Estimates from a network trained on simulations (not calculations)

formula & symmetry & theory & remark & result \\
\hline
Cd0.125Zn0.875O/Al0.3125Ga0.6875N on Al0.1875Ga0.8125N(10−10) & - & ML-HSE06 + spin-orbit coupling & this method failed a lab check & E$_v$(Cd$_{0.125}$Zn$_{0.875}$O) - E$_v$(Al$_{0.3125}$Ga$_{0.6875}$N) 0.4 eV \\
Ga$_{0.9375}$Al$_{0.0625}$As/Al$_{0.625}$Ga$_{0.375}$As$_{0.75}$Sb$_{0.25}$ heterojunction, (110) orientation, at the in-plane lattice constant of AlAs$_{0.75}$P$_{0.25}$ & - & ML-HSE06 + spin-orbit coupling & this method failed a lab check & E$_v$(Al$_{0.0625}$Ga$_{0.9375}$As) - E$_v$(Al$_{0.625}$Ga$_{0.375}$As$_{0.75}$Sb$_{0.25}$) -0.2 eV \\
PbHg3In2Te8 & P-4 & ML-r2SCAN+rVV10 & - & bulk modulus B 29 GPa \\
monoclinic RbVS$_2$O$_8$ & C2/m & ML-r2SCAN+U & - & average electron effective mass 9 m0 \\
film of trigonal SiTe$_2$(0001) on trigonal HfSe$_2$(0001) & - & ML-r2SCAN+rVV10 with HSE06 band edges & this method failed a lab check & E$_c$ − E$_F$ at the interface 0.3 eV \\
ZrTeS (2L) & - & ML-r2SCAN+rVV10 & this method failed a lab check & separation energy per unit area 0.28 J m⁻² \\
Ag2CaSnS4 & I-42m & ML-TASK & - & predicted VBM–CBM gap 2.1 eV \\
monoclinic Ba$_6$H$_{15}$IrPt$_2$ & C2/c & ML-HSEsol & - & optical dielectric constant 5.0 \\
triclinic dysprosium(III) iodate & P$\bar{1}$ & ML-r²SCAN & - & formation energy per atom -1.1 eV atom⁻¹ \\
orthorhombic Cs$_2$Se$_3$(010)/monoclinic Ga$_2$Se$_3$(010) interface & - & ML-r2SCAN+rVV10 with HSE06 band edges & - & E$_v$(Cs$_2$Se$_3$) - E$_v$(Ga$_2$Se$_3$) 0.2 eV \\
orthorhombic YRuW$_2$ & Immm & ML-r²SCAN & - & plasma frequency 4.8 eV \\
tetragonal InSrCo$_2$Sc$_2$(001) slab & P4/mmm & ML-GGA-PBEsol & - & surface energy γ 0.8 J m⁻² \\